Surrogate-model predictions

A nearest-neighbor pair of an iron interstitial and a strontium atom occupying a lanthanum site in A-type La2O3 was studied in surrogate HSE06 (remark: shallow levels aren't counted), where its 0/-1 level, VBM-referenced equals 3.63 eV. Sc on In's site next to a vacancy of In in crystalline InGaZnO4, with Ga and Zn ordered in rows was studied in ML-predicted HSE06 (remark: shallow levels aren't counted), where its thermodynamic 0/-2 level above the valence band equals 1.34 eV. Within estimated HSE06, the first-neighbour pair formed by one Si atom in place of a host O atom and one F atom in place of a host O atom in β-Ga2O3 (remark: shallow levels aren't counted) is found to have a location of ε(+5/+3) above the valence band edge of 1.86 eV. The nearest-neighbour configuration of Be occupying one Al site and C at a site normally held by Al in α-Al2O3 (space group R-3c) was studied in ML-estimated HSE06 (remark: shallow levels aren't counted), where its 0/-1 thermodynamic level (from VBM) equals 5.25 eV. Within estimated HSE06, a nearest-neighbor pair of a Se atom occupying a S site and Mg at a W site in 2H-WS2 (space group P63/mmc) (remark: shallow levels aren't counted) is found to have a transition level above valence band (-2/-3) of 1.05 eV. Interstitial Li and Ge occupying one Si site on neighbouring sites in 4H-SiC was studied in estimated HSE06 (remark: shallow levels aren't counted), where its ε(+1/-1) above the valence band maximum equals 3.13 eV. The P_Ge-Li_i complex in diamond-cubic Ge (space group Fd-3m) was studied in ML-estimated HSE06 (remark: shallow levels aren't counted), where its transition level above valence band (+2/0) equals 0.55 eV. Within ML-HSE06, a complex of P replacing a Hf atom and an O vacancy in polar orthorhombic HfO2 (remark: shallow levels aren't counted) is found to have a position of the -3/-5 level above the VBM of 5.38 eV. Within surrogate HSE06, Al on Si's site next to interstitial Li in β-Si3N4 (remark: shallow levels aren't counted) is found to have a 0/-2 ionization level above the VBM of 5.25 eV. One C atom in an interstitial position paired with C occupying one Sb site at nearest-neighbour distance in zinc-blende GaSb was studied in ML-predicted HSE06 (remark: shallow levels aren't counted), where its transition level above valence band (+1/-1) equals 0.34 eV. The Zn_Si-F_i complex in α-quartz SiO2 was studied in ML-predicted HSE06 (remark: shallow levels aren't counted), where its E(-2/-3) − E_VBM equals 4.24 eV. Within ML-HSE06, the nearest-neighbour pair of Be at a site normally held by Zr and Co at an interstitial site in monoclinic ZrO2 (remark: shallow levels aren't counted) is found to have a transition level for +3/+1 relative to the VBM of 0.92 eV.